At the ML-DFT (r2SCAN) level, Ge34Te15Se34S17 glass (at.%) (remark: a learned potential made the glass) shows a static dielectric constant of 10.8.